Crystal & Symmetry & System & Method & Remark & E_vac − E_VBM [eV] \\
\hline
Hf2ZnNiF12 & P31m & (0001) surface, from the bulk band edges & ML-HSE06 & - & 10.74 \\
ReBr2Cl2 & C2/m & (31-2) surface, from the bulk band edges & ML-r2SCAN+rVV10 & - & 6.35 \\
triclinic KNp2BiSeS4(21-1) & P1, No. 1 & from the bulk band edges & ML-r2SCAN+rVV10 & - & 4.54 \\
TlCu3Ag8Sb4S16 & P1 & (-211) surface, from the bulk band edges & ML-HSE06 & - & 5.82 \\
monoclinic Ru2SeS3(001) & P21, No. 4 & from the bulk band edges & ML-r²SCAN & - & 5.33 \\
monoclinic AgHC2O2(001) & P21/c, No. 14 & from the bulk band edges & ML-r²SCAN & - & 5.59 \\
monoclinic C5H4ClNO3S(21-1) & P21/c, No. 14 & from the bulk band edges & ML-HSE06 & - & 7.17 \\
rhombohedral LuAgS2(0001) & R-3, No. 148 & from the bulk band edges & ML-r²SCAN & - & 5.03 \\
trigonal Mg2SnO4 (magnesium orthostannate) & P-3m1, No. 164 & (10-10)-oriented surface, from the bulk band edges & ML-HSE06 & - & 7.30 \\
tetragonal MgZn4Se5(001) & I-4m2, No. 119 & from the bulk band edges & ML-r²SCAN & - & 5.84 \\
triclinic K3Na2AlGe2S8(011) & P-1, No. 2 & from the bulk band edges & ML-HSE06 & - & 5.50 \\
hexagonal Nd2LiCuO4(0001) & P-6m2, No. 187 & from the bulk band edges & ML-HSE06 & 4f levels left out & 4.53 \\
triclinic C13H13N3O2S(010) & P-1, No. 2 & from the bulk band edges & ML-HSE06 & - & 5.61 \\
Sr4HfO6 & R-3c & (11-20) surface, from the bulk band edges & ML-r²SCAN & - & 4.13 \\
triclinic Mg8Hg3MoS12(100) & P1, No. 1 & from the bulk band edges & ML-r2SCAN+rVV10 & - & 4.99 \\
orthorhombic CsSrScF6(112) & Imma, No. 74 & from the bulk band edges & ML-HSE06 & - & 9.63 \\